Learned estimates of DFT results.

Formula, Space group, Method, Remark, Highest-frequency Γ mode without LO–TO splitting [cm^-1]
AgGe₂BSe₆, "C2/c, no. 15", ML-DFT-r2SCAN, without LO-TO splitting, 555
In₂V₂O₇, "C2/m, no. 12", ML-r2SCAN+U, without LO-TO splitting, 839
Sn3GeTe4S4, Cm, ML-r2SCAN+rVV10, without LO-TO splitting, 351
CsTi2(TaO4)3, C2, ML-DFT-r2SCAN, without LO-TO splitting, 934
NiAlGaO₄, "P4₁22, no. 91", ML-r2SCAN+U, without LO-TO splitting, 762
Zr₈AlBTe₈, "P3̄, no. 147", ML-DFT-r2SCAN, without LO-TO splitting, 534
Mg₂CrIn₃B₄S₁₄, "R3m, no. 160", ML-r2SCAN+rVV10, without LO-TO splitting, 806
NiGa2GeO6, R3, ML-r2SCAN+U, without LO-TO splitting, 713
CaSc₂Te₄, "Pnma, no. 62", ML-r2SCAN+rVV10, without LO-TO splitting, 266
Rb₂Pd₄O₉, "P6₃/m, no. 176", ML-r2SCAN0, without LO-TO splitting, 714
Ba2Sr3Al2Sb6, Pccn, ML-r2SCAN+rVV10, without LO-TO splitting, 319
CsTlAs₂SOF₆, "Pbam, no. 55", ML-r2SCAN+U, without LO-TO splitting, 851
Li₄HfF₈, "Pnma, no. 62", ML-DFT-r2SCAN, without LO-TO splitting, 604
Sr₂MgSnO₅, "I4̄2m, no. 121", ML-DFT-r2SCAN, without LO-TO splitting, 704
NpGa₂CuO₆, "P1̄, no. 2", ML-DFT-r2SCAN, without LO-TO splitting, 724
MnVP₂, "P6₃mc, no. 186", ML-DFT-r2SCAN, without LO-TO splitting, 417
indium(III) phosphate (InPO₄), "P2₁, no. 4", ML-DFT-r2SCAN, without LO-TO splitting, 1168
Cd₇Hf(BO₃)₆, "R3̄, no. 148", ML-DFT-r2SCAN, without LO-TO splitting, 1292
Cr6Si2Co, P-62m, ML-DFT-r2SCAN, without LO-TO splitting, 392
PtCr₂O₆, "Pnnm, no. 58", ML-r2SCAN+U, without LO-TO splitting, 718
OsSbTe, P21/c, ML-DFT-r2SCAN, without LO-TO splitting, 245
BaCd3Cu4Ge2P20, P21/m, ML-r2SCANh, without LO-TO splitting, 496
Na2ZnCl4, I4/mmm, ML-r2SCAN+rVV10, without LO-TO splitting, 292
CoGa₂TiO₆, "R3, no. 146", ML-PBEsol+U, without LO-TO splitting, 692
Ni9N4O20, Cmmm, ML-r2SCAN+U, without LO-TO splitting, 1401
TbFe3(BiO3)4, R32, ML-r2SCAN+U, without LO-TO splitting, 666
AcBi₂O₄F, "C222₁, no. 20", ML-DFT-r2SCAN, without LO-TO splitting, 589
Li₃B₂₀, "Cmmm, no. 65", ML-DFT-r2SCAN, without LO-TO splitting, 1269
K₂Ag₂PaSe₄, "C2/m, no. 12", ML-r2SCAN+rVV10, without LO-TO splitting, 196
MgBe₃Se₄, "I4̄2m, no. 121", ML-r2SCANh, without LO-TO splitting, 532
Na₆Li₂Np₃USe₁₂, "C2/m, no. 12", ML-DFT-r2SCAN, without LO-TO splitting, 249
Zn₄Sb₂Te₃, "P2₁2₁2₁, no. 19", ML-r2SCAN+rVV10, without LO-TO splitting, 212